Learned estimates of DFT results for known or invented materials (not first-principles results):

| formula | space group | case | theory | remark | result |
|---|---|---|---|---|---|
| orthorhombic AlMnSmGe | No. 63 | - | ML-r²SCAN | 4f levels left out | predicted band gap 0.00 eV |
| trigonal AlRuLa | No. 156 | - | ML-r²SCAN | - | formation energy -0.46 eV/atom |
| monoclinic lutetium niobate (010)/tetragonal copper gallium sulfide (101) | - | - | ML-r2SCAN+rVV10 with HSE06 band edges | - | valence offset (film less substrate) -3.09 eV |
| nickel disilicide (111)/1L-Sb$_2$Te$_3$ junction | - | - | ML-r2SCAN+rVV10 | - | unrelaxed work of separation 0.59 J/m² |
| Mo in Ni at 650 K | - | - | ML-r²SCAN | - | free energy of segregation to grain boundaries -0.28 eV |
| CaMg(AsO4)F | C2/c | N on O's site | ML-r2SCAN with HSE06 band edges | further charges may be stable | transition level above valence band (+1/0) 1.72 eV |
| tetragonal ReTa$_2$(112) slab | No. 139 | - | ML-r²SCAN | - | work function 3.99 eV |
| P2O3 | C2/c | - | ML-r2SCAN+U and HSE06 | - | static dielectric constant 5.15 |
| cubic neodymium monosulfide (100)/orthorhombic platinum digermanide (101) | - | - | ML-r2SCAN+rVV10 | this method failed a lab check | work of separation 1.76 J/m² |
| In0.6875Ga0.3125As/In0.4375Al0.4375Ga0.125As0.875P0.125 on InP(001) | - | - | ML-HSE06 + spin-orbit coupling | this method failed a lab check | hole barrier from the first layer into the second 0.29 eV |
| non-crystalline W–P–N (85 at.% W, 3 at.% P and 12 at.% N) | - | - | ML-r²SCAN | a learned potential made the glass | formation energy 0.27 eV/atom |
| Cs4Na8Be3P6 | P31m | at 300 K | ML-r2SCAN+rVV10 | - | isotopically pure lattice thermal conductivity 1.11 W/(m K) |